Machine-learning estimates for known or invented materials (not calculations):

Si3Cl7 (Cmce, orthorhombic) | ML-r²SCAN+rVV10 | electron mass (along c): 3.5 m_e
KYS4 (P4/nbm, tetragonal) | ML-r²SCAN+rVV10 | electron mass (along c): 4.7 m_e
SrSiTeO6 (P-31c, trigonal) | ML-r2SCAN meta-GGA | electron mass (along c): 0.91 m_e
Cu2VO(P2O7) (P21/c, monoclinic) | ML-r²SCAN+U | electron mass (along c): 6.3 m_e
ZnSiF6 (P3m1) | ML-r2SCAN meta-GGA | electron mass (along c): 0.58 m_e
CdRe2O8 (P-3m1) | ML-r²SCAN+U+rVV10 | electron mass (along c): 6.8 m_e
LiNdTh2N4 (Cmcm, orthorhombic) | ML-r2SCAN meta-GGA | electron mass (along c): 0.94 m_e
K2FeMoS4 (Fddd, orthorhombic) | ML-r²SCAN+rVV10 | electron mass (along c): 6.0 m_e
Rb2BaBr3F (Amm2, orthorhombic) | ML-r²SCAN+rVV10 | electron mass (along c): 0.45 m_e
wurtzite-stannite Cu2MgSiS4 | ML-r2SCAN meta-GGA | electron mass (along c): 0.31 m_e
LaAgOS (P4/nmm) | ML-r2SCAN meta-GGA | electron mass (along c): 0.43 m_e
F10H18N2NiO8 (P21/c, monoclinic) | ML-r²SCAN+rVV10 | electron mass (along c): 17.8 m_e
Ba5VN5 (Pbcm, orthorhombic) | ML-r2SCAN meta-GGA | electron mass (along c): 0.73 m_e
CsTlCl2 (P-1, triclinic) | ML-r²SCAN+rVV10 | electron mass (along c): 0.69 m_e
CaCdSnO4 (Imma, orthorhombic) | ML-r2SCAN meta-GGA | electron mass (along c): 0.32 m_e
Cs3CePu2S6 (C2/m, monoclinic) | ML-r2SCAN meta-GGA | electron mass (along c): 13.6 m_e